All results below come from a machine-learned surrogate that estimates what the named method would give; none is a calculation or measurement. Some random noise has been added.

The value we adopt for the ML-predicted HSE06 hybrid DFT binding energy (positive if they attract) (between neutral defects) of the Sb_{Cu}-Cu_{i} complex in cuprite (Cu2O) is 0.7 eV.
Density functional theory with ML-predicted HSE06 hybrid DFT puts the binding energy (positive if they attract) (between neutral defects) for a Sb–W defect pair (Sb$_\text{Y}$–W$_\text{i}$) in cubic yttrium oxide at 2.1 eV.
Based on ML-predicted HSE06 hybrid DFT, the binding energy of the complex (> 0 is attractive) for neutral pair from neutral constituents for a nickel–oxygen defect pair (NiZn–OS) in zincblende zinc sulphide (F-43m, #216) is estimated at 1.2 eV.
For Ti on the La site adjacent to Mn in an interstitial position in rhombohedral perovskite LaAlO3, the association energy (> 0 is attractive) for neutral pair from neutral constituents expected from ML-predicted HSE06 hybrid DFT is about 3.5 eV.
For the binding energy for neutral pair from neutral constituents (positive means attraction) for Ag on Cd's site next to Mg on Cd's site in zinc-blende CdTe (F-43m), the ML-predicted HSE06 hybrid DFT value is 0.8 eV.
Using ML-predicted HSE06 hybrid DFT, we find that the binding energy (neutral pair relative to its separate neutral parts, positive if bound) for single-layer MoTe2 with an added aluminum atom on top of the layer sitting right next to an adsorbed chlorine atom is 2.6 eV.
